## amorphous Si51Ta49 oxide
ML-r2SCAN with HSE06's shift results
remark: a learned potential made the glass; this method failed a lab check
n at 633 nm: 1.768